Estimated by a model fitted to DFT

A pair made of an As-for-Si substitution and Li at an interstitial site in 4H-SiC was studied in estimated HSE06, where its binding energy for As(Si)^• + Li(i)′ ⇌ (As(Si)-Li(i))^× (positive = bound) equals 0.98 eV.
Within ML-estimated HSE06, a pair made of substitutional Ge and substitutional Pd in Si is found to have a binding energy for neutral pair from neutral constituents (positive = bound) of 0.1 eV.
Within estimated HSE06, a pair made of a Ca-for-Al substitution and a N-for-O substitution in theta-Al2O3 is found to have a binding energy for neutral pair from neutral constituents (positive = bound) of 1.41 eV.
Within ML-estimated HSE06, a pair made of a Ba-for-Hf substitution and H at an interstitial site in ferroelectric orthorhombic HfO2 is found to have a binding energy for Fermi level at the host's own trapped hole's level (positive = bound) of 0.24 eV.